{"formula": "Sc3AlTe6", "sg": "Cmc21", "case": "Te vacancy, in the growth that favours it most", "xc": "ML-r2SCAN+rVV10 with HSE06 band edges", "remark": "further charges may be stable", "formation energy with Fermi level in mid gap [eV]": 1.36}
{"formula": "Bi12SnO20", "sg": "I23", "case": "Ge on Bi's site", "xc": "an ML model of the study of a defect (r2SCAN, against HSE06's band edges)", "remark": "further charges may be stable", "defect's formation energy in mid-gap, under the growth that favours it [eV]": 1.54}
{"formula": "Sc3AlO6", "sg": "Cmc21, no. 36", "case": "H in an interstitial position, growth conditions giving the lowest defect formation energy", "xc": "ML-r2SCAN with HSE06 band edges", "remark": "further charges may be stable", "formation energy with Fermi level in mid gap [eV]": 1.31}
{"formula": "ordered NiTlSe0.5S1.5", "sg": "C2, no. 5", "case": "S antisite on the Se site, growth conditions giving the lowest defect formation energy", "xc": "ML-r2SCAN with HSE06 band edges", "remark": "further charges may be stable", "formation energy with Fermi level in mid gap [eV]": -0.01}
{"formula": "Sc2Se3", "sg": "Fddd, no. 70", "case": "Br substituting for Se, growth conditions giving the lowest defect formation energy", "xc": "ML-r2SCAN with HSE06 band edges", "remark": "further charges may be stable", "formation energy with Fermi level in mid gap [eV]": -0.37}
{"formula": "ordered Cd0.5Zn0.5Te", "sg": "I-42d, no. 122", "case": "H substituting for Te", "xc": "an ML model of the study of a defect (r2SCAN+rVV10, against HSE06's band edges, with one trapped carrier's self-interaction removed)", "remark": "further charges may be stable", "defect's formation energy in mid-gap, under the growth that favours it [eV]": 2.05}
{"formula": "Ge5Si11", "sg": "Cm", "case": "Ga on Ge's site, in the growth that favours it most", "xc": "ML-r2SCAN with HSE06 band edges", "remark": "further charges may be stable", "formation energy with Fermi level in mid gap [eV]": 0.20}
{"formula": "KZnAlAs2", "sg": "P3m1", "case": "Ag on Al's site", "xc": "an ML model of the study of a defect (r2SCAN+rVV10, against HSE06's band edges)", "remark": "further charges may be stable", "defect's formation energy in mid-gap, under the growth that favours it [eV]": 0.60}
{"formula": "CaTiTeO6", "sg": "P312", "case": "N on Te's site, in the growth that favours it most", "xc": "ML-r2SCAN with HSE06 band edges", "remark": "further charges may be stable", "formation energy with Fermi level in mid gap [eV]": 5.82}
{"formula": "C3H9NO3S", "sg": "P212121, no. 19", "case": "vacancy on the O sublattice, growth conditions giving the lowest defect formation energy", "xc": "ML-r2SCAN with HSE06 band edges", "remark": "further charges may be stable", "formation energy with Fermi level in mid gap [eV]": 0.99}
{"formula": "SrMgSbF", "sg": "P4/nmm", "case": "Cr on Mg's site, in the growth that favours it most", "xc": "ML-r2SCAN with HSE06 band edges", "remark": "further charges may be stable", "formation energy with Fermi level in mid gap [eV]": 0.45}
{"formula": "Bi2GeS4", "sg": "R-3m, no. 166", "case": "Al in an interstitial position", "xc": "an ML model of the study of a defect (r2SCAN+rVV10, against HSE06's band edges)", "remark": "further charges may be stable", "defect's formation energy in mid-gap, under the growth that favours it [eV]": -0.30}
{"formula": "ordered PbZr0.25Ti0.75O3", "sg": "I4mm, no. 107", "case": "Bi substituting for Pb, growth conditions giving the lowest defect formation energy", "xc": "ML-r2SCAN with HSE06 band edges", "remark": "further charges may be stable", "formation energy with Fermi level in mid gap [eV]": -0.19}
{"formula": "Zr2Cu3Ag3P2Se12", "sg": "P1, no. 1", "case": "Cu self-interstitial", "xc": "an ML model of the study of a defect (r2SCAN, against HSE06's band edges)", "remark": "further charges may be stable", "defect's formation energy in mid-gap, under the growth that favours it [eV]": 0.81}
{"formula": "Dy2O3", "sg": "P-3m1, no. 164", "case": "Cl substituting for O, growth conditions giving the lowest defect formation energy", "xc": "ML-r2SCAN with HSE06 band edges", "remark": "further charges may be stable", "formation energy with Fermi level in mid gap [eV]": 0.20}
{"formula": "HgTeS3", "sg": "R3c", "case": "Te on S's site, in the growth that favours it most", "xc": "ML-r2SCAN+rVV10 with HSE06 band edges", "remark": "further charges may be stable", "formation energy with Fermi level in mid gap [eV]": 0.33}
{"formula": "ZnCN2", "sg": "I-42d, no. 122", "case": "Se in an interstitial position", "xc": "an ML model of the study of a defect (r2SCAN, against HSE06's band edges)", "remark": "further charges may be stable", "defect's formation energy in mid-gap, under the growth that favours it [eV]": 3.99}
{"formula": "Cs3Rb3Sn2Cl7F7", "sg": "Pmma, no. 51", "case": "Se substituting for F, growth conditions giving the lowest defect formation energy", "xc": "ML-r2SCAN with HSE06 band edges", "remark": "further charges may be stable", "formation energy with Fermi level in mid gap [eV]": 1.74}
{"formula": "ordered Hg0.25Cd0.75S", "sg": "P-43m, no. 215", "case": "H in an interstitial position", "xc": "an ML model of the study of a defect (r2SCAN+rVV10, against HSE06's band edges)", "remark": "further charges may be stable", "defect's formation energy in mid-gap, under the growth that favours it [eV]": 0.90}
{"formula": "PH8C2N3O2", "sg": "P21, no. 4", "case": "N self-interstitial, growth conditions giving the lowest defect formation energy", "xc": "ML-r2SCAN with HSE06 band edges", "remark": "further charges may be stable", "formation energy with Fermi level in mid gap [eV]": 3.40}
{"formula": "changchengite (BiIrS)", "case": "H in an interstitial position, growth conditions giving the lowest defect formation energy", "xc": "ML-r2SCAN with HSE06 band edges", "remark": "further charges may be stable", "formation energy with Fermi level in mid gap [eV]": 1.45}
{"formula": "ordered Rb0.75Na0.25Pb", "sg": "Cmcm, no. 63", "case": "Ga substituting for Na, growth conditions giving the lowest defect formation energy", "xc": "ML-r2SCAN with HSE06 band edges", "remark": "further charges may be stable", "formation energy with Fermi level in mid gap [eV]": 0.56}
{"formula": "NbSe2Cl2", "sg": "P-1, no. 2", "case": "As substituting for Se", "xc": "an ML model of the study of a defect (r2SCAN+rVV10, against HSE06's band edges)", "remark": "further charges may be stable", "defect's formation energy in mid-gap, under the growth that favours it [eV]": 0.81}
{"formula": "KNbO3", "sg": "R3c, no. 161", "case": "vacancy on the O sublattice, growth conditions giving the lowest defect formation energy", "xc": "ML-r2SCAN with HSE06 band edges", "remark": "further charges may be stable", "formation energy with Fermi level in mid gap [eV]": -1.56}